Estimates from a network trained on simulations (not first-principles results).

According to ML-r2SCAN+rVV10, Zr2Hg2TeS4 [I4/m] has a m_h (∥ ab) of 0.89 m_e. According to ML-r2SCAN+U, Bi2Cu3O6 [R-3m] has a m_h (∥ ab) of 2.75 m_e. According to ML-r2SCAN+rVV10, CsRbSnBr6 [P312] has a m_h (∥ ab) of 12.1 m_e. According to ML-r²SCAN, Rb₂FrPbF₆ [I4/m, no. 87] has a m_h (∥ ab) of 5.4 m_e. At the ML-r2SCAN+rVV10 level, Ge₄AsSe₂I [I4̄2m, no. 121] shows a m_h (∥ ab) of 0.34 m_e. At the ML-r2SCAN+U+rVV10 level, hexagonal perovskite RbNiCl₃ shows a m_h (∥ ab) of 3.3 m_e. According to ML-r²SCAN, ZnSiTeO₆ [P312, no. 149] has a m_h (∥ ab) of 6.3 m_e. At the ML-r2SCAN+rVV10 level, Rb2NbI2Cl4 [I4/mmm] shows a m_h (∥ ab) of 4.9 m_e. According to ML-r2SCAN+rVV10, Ag₂MnSiSe₄ [I4̄2m, no. 121] has a m_h (∥ ab) of 1.46 m_e. At the ML-r²SCAN level, Na₄Y₃CeS₈ [R3̄m, no. 166] shows a m_h (∥ ab) of 26.9 m_e. At the ML-r2SCAN+rVV10 level, Rb₅AsP₄S₁₂ [P4₂/m, no. 84] shows a m_h (∥ ab) of 4.1 m_e. According to ML-r²SCAN, La₉In₅O₂₁ [R3, no. 146] has a m_h (∥ ab) of 4.6 m_e. According to ML-r2SCAN+U, SrTi(BO₃)₂ [R3̄, no. 148] has a m_h (∥ ab) of 1.68 m_e. At the ML-r2SCAN+rVV10 level, TlYS₂ [R3̄m, no. 166] shows a m_h (∥ ab) of 0.65 m_e. At the ML-r²SCAN level, Cs₂LuBrF₆ [I4/mmm, no. 139] shows a m_h (∥ ab) of 7.4 m_e. At the ML-r²SCAN level, Sr₃Ta₆Ge₄O₂₆ [P6̄2m, no. 189] shows a m_h (∥ ab) of 22.0 m_e. According to ML-r²SCAN, AlSF [P6̄m2, no. 187] has a m_h (∥ ab) of 0.84 m_e. At the ML-r²SCAN level, RbTlFeF₆ [P312, no. 149] shows a m_h (∥ ab) of 21.8 m_e. According to ML-r²SCAN, BaCu₂SiS₄ [I4̄2m, no. 121] has a m_h (∥ ab) of 0.82 m_e. At the ML-r²SCAN level, BiPd₂GaO₆ [R3, no. 146] shows a m_h (∥ ab) of 2.02 m_e. At the ML-r²SCAN level, CaTi(AsO₄)₂ [P3̄, no. 147] shows a m_h (∥ ab) of 3.8 m_e. At the ML-r2SCAN+rVV10 level, RbNa₂SbSe₄ [I4̄2m, no. 121] shows a m_h (∥ ab) of 1.76 m_e. At the ML-r2SCAN+rVV10 level, Na5AuAs2 [P63/mmc] shows a m_h (∥ ab) of 1.29 m_e. At the ML-r²SCAN level, LiRaY(BTe₃)₂ [R3̄, no. 148] shows a m_h (∥ ab) of 0.48 m_e.